Estimates from a network trained on simulations for possibly hypothetical materials (not simulated directly)

ML-r2SCAN+rVV10 run on tetragonal Ti5Te4(100)/tetragonal IrO2(100) junction (remark: this method failed a lab check) finished: work of separation = 2.57 J/m²